Surrogate-model predictions

{"formula": "hexagonal C(0001) deposited on tetragonal ZrO2(101)", "xc": "ML-estimated r2SCAN+rVV10", "remark": "this method failed a lab check: work of separation", "work of separation [J/m²]": 0.35}
{"formula": "B2 HoMg(100) deposited on tetragonal ZrO2(100)", "xc": "ML-estimated r2SCAN+rVV10", "remark": "this method failed a lab check: work of separation", "work of separation [J/m²]": 2}
{"formula": "cubic ScPt3(111) deposited on D022 NbGa3(101)", "xc": "ML-estimated r2SCAN+rVV10", "work of separation [J/m²]": 3.64}
{"formula": "tetragonal BaHfN2(001) deposited on orthorhombic Sr2In2O5(100)", "xc": "ML-estimated r2SCAN+rVV10", "work of separation [J/m²]": 2.05}
{"formula": "fcc Au(110) deposited on α-V3S(110)", "xc": "ML-estimated r2SCAN+rVV10", "work of separation [J/m²]": 2.57}
{"formula": "Pnma LaGaO3(100) on Pnma SrTa2O6(001)", "xc": "ML-estimated r2SCAN+rVV10", "work of separation [J/m²]": 1.68}
{"formula": "Mg(0001) in contact with CaO(110) (rock salt type)", "xc": "ML-estimated r2SCAN+rVV10", "remark": "this method failed a lab check: a work of adhesion's change between two substrates", "work of separation [J/m²]": 1.32}
{"formula": "SiO2(110) [I-42d] deposited on cubic MgTe2(100)", "xc": "ML-estimated r2SCAN+rVV10", "work of separation [J/m²]": 1.44}
{"formula": "hexagonal GaN(10-10) deposited on cubic SrSe(100)", "xc": "ML-estimated r2SCAN+rVV10", "work of separation [J/m²]": 0.75}
{"formula": "I4/mmm TiAl3(001) on P21/c LaTaO4(100)", "xc": "ML-estimated r2SCAN+rVV10", "remark": "this method failed a lab check: work of separation", "work of separation [J/m²]": 1.43}
{"formula": "cubic ScSb(100) deposited on cubic Ir3Ge7(110)", "xc": "ML-estimated r2SCAN+rVV10", "work of separation [J/m²]": 1.59}
{"formula": "hexagonal Ru(10-11) deposited on tetragonal AgTaF6(001)", "xc": "ML-estimated r2SCAN+rVV10", "remark": "this method failed a lab check: work of separation", "work of separation [J/m²]": 1.13}
{"formula": "cubic SrPd2(110) deposited on tetragonal HgCdTe2(100) [zincblende (110)]", "xc": "ML-estimated r2SCAN+rVV10", "remark": "this method failed a lab check: work of separation", "work of separation [J/m²]": 1.69}
{"formula": "cubic Si(111) deposited on hexagonal GaN(0001)B", "xc": "ML-estimated r2SCAN+rVV10", "work of separation [J/m²]": 2.78}
{"formula": "trigonal PtSe2(0001) deposited on cubic PbTe(110)", "xc": "ML-estimated r2SCAN+rVV10", "remark": "this method failed a lab check: work of separation", "work of separation [J/m²]": 0.42}
{"formula": "tetragonal TiSb2(110) deposited on cubic LaPt2(111)", "xc": "ML-estimated r2SCAN+rVV10", "work of separation [J/m²]": 2.9}
{"formula": "cubic MgTe2(100) deposited on monoclinic BiVO4(010)", "xc": "ML-estimated r2SCAN+rVV10", "work of separation [J/m²]": 0.92}
{"formula": "tetragonal Hf3Ge2(110) deposited on monoclinic Cu2GeS3(010)", "xc": "ML-estimated r2SCAN+rVV10", "remark": "this method failed a lab check: work of separation", "work of separation [J/m²]": 3.03}
{"formula": "Cmcm NbB(010) on P4/mmm CuAu(001)", "xc": "ML-estimated r2SCAN+rVV10", "work of separation [J/m²]": 4.28}
{"formula": "Ca(111) on TiSi2(001) (C54 structure)", "xc": "ML-estimated r2SCAN+rVV10", "remark": "this method has passed no lab check, and failed one on pairs that react", "work of separation [J/m²]": 1.81}
{"formula": "P4/nbm BaAl2Te4(100) on R-3 MgPdF6(11-20)", "xc": "ML-estimated r2SCAN+rVV10", "work of separation [J/m²]": 1.75}
{"formula": "Na(110) on InTaO4(010) (wolframite structure)", "xc": "ML-estimated r2SCAN+rVV10", "remark": "this method failed a lab check: a work of adhesion's change between two substrates", "work of separation [J/m²]": 1.58}
{"formula": "pyrite-type RuTe2(100) deposited on tetragonal SnO2(110)", "xc": "ML-estimated r2SCAN+rVV10", "work of separation [J/m²]": 1.05}
{"formula": "rock-salt LiF(100) deposited on matlockite-type PbBrF(001)", "xc": "ML-estimated r2SCAN+rVV10", "work of separation [J/m²]": 0.21}
{"formula": "orthorhombic SrCO3(101) deposited on cubic KCl(100)", "xc": "ML-estimated r2SCAN+rVV10", "work of separation [J/m²]": 0.3}
{"formula": "hexagonal PdTe(0001) deposited on cubic Cs2SnCl6(100)", "xc": "ML-estimated r2SCAN+rVV10", "remark": "this method failed a lab check: work of separation", "work of separation [J/m²]": 0.15}
{"formula": "Cd(0001) on Sn-ended SrSnO3(010) (orthorhombic perovskite structure)", "xc": "ML-estimated r2SCAN+rVV10", "remark": "this method failed a lab check: a work of adhesion's change between two substrates", "work of separation [J/m²]": 1.06}
{"formula": "C2/m Ni3Sn4(100) on R3m NiS(10-11)", "xc": "ML-estimated r2SCAN+rVV10", "work of separation [J/m²]": 2.4}
{"formula": "cubic BaMoO3(100) deposited on cubic CaSe(100)", "xc": "ML-estimated r2SCAN+rVV10", "remark": "this method failed a lab check: work of separation", "work of separation [J/m²]": 1.73}
{"formula": "tetragonal TiAl(001) deposited on CsCl-type PrCd(111)", "xc": "ML-estimated r2SCAN+rVV10", "work of separation [J/m²]": 2.62}
{"formula": "P63mc CdSe(10-10) on R-3m RbSmS2(0001)", "xc": "ML-estimated r2SCAN+rVV10", "work of separation [J/m²]": 0.29}
{"formula": "fcc Pt(111) deposited on orthorhombic K2S3(100)", "xc": "ML-estimated r2SCAN+rVV10", "remark": "this method failed a lab check: work of separation", "work of separation [J/m²]": 1.52}